The numbers that follow are not calculations or measurements: all are machine-learned estimates of what the specified method would give. Some random noise has been added.

For the Sc interstitial paired with S occupying one Ge site at nearest-neighbour distance in SiGe, the ML-HSE06 pair binding energy (energy of the isolated neutral defects minus that of the neutral pair) is about 1.8 eV.
The pair binding energy (energy of the isolated neutral defects minus that of the neutral pair) that ML-HSE06 assigns to a pair of adjacent defects in Si comprising Nb on the Si sublattice and one O atom in place of a host Si atom is 1.9 eV.
For a system consisting of TiAl(101) on TaN-ended Ta2N(11-21) (ε-Fe2N structure) with an amount of C equivalent to 0.56 ML trapped beneath the film (remark: this method has passed no lab check, and failed one on pairs that react), the ML-r2SCAN+rVV10 relaxed separation work is 4.1 J/m2.
With ML-r2SCAN, the dopant segregation energy (best interface site relative to the semiconductor interior, negative if the interface is preferred) for interstitial N at the SiGe(110) face beneath a layer of Tm (hcp) (remark: an idealized interface) is -3.1 eV.
System: a single Cl atom replacing Te as a nearest neighbour of the Mo_i defect in zinc-blende CdTe; functional: ML-HSE06; defect-pair binding energy (all species neutral, positive for attraction): 0.6 eV.
The ML-HSE06 prediction for the total cluster binding energy of a monovacancy with one Ga and three Te substituted in its first shell in silicon (remark: all defects neutral) is 9.9 eV.
This section concerns the 1NN complex of substitutional Pd with one Ba atom in place of a host Si atom in Si (Fd-3m), whose neutral-state binding energy in ML-HSE06 is 2.0 eV.
Within ML-r2SCAN, the film-substrate work of separation (including relaxation, with the impurity remaining on the surface where it is more stable) for a film of Ti(0001) on niobium monoxide-type NbO(110) with 8.0 atoms of O per square nanometre at the interface (remark: not checked against measurements) comes to 3.1 J/m².
Estimated defect-defect binding energy for Co substituting for Te immediately neighbouring an added Pt atom on top of the layer in monolayer MoTe2 (remark: all defects neutral) (ML-HSE06): 2.8 eV.
This section concerns interstitial Cr immediately neighbouring Ti at a site normally held by W in WS2 (P63/mmc), whose binding energy (cost of moving the two defects far apart, all species neutral) in ML-HSE06 is about 2.0 eV.
Within ML-r2SCAN, the segregation energy (dopant energy at the best interface site minus that inside the semiconductor) for substitutional B on the Si site at the buried interface of amorphous Y0.6B0.4O1.5-covered Si(001) (remark: an idealized interface; a learned potential made the glass) comes to about 0.0 eV.
This section concerns the interface between Rh(111) and α-cristobalite-type SiO2(111) containing Cl at 9.5 atoms per nm² (remark: this method failed a lab check: a work of adhesion's change between two substrates), whose work of separation after relaxation in ML-r2SCAN+rVV10 is 0.31 J/m².
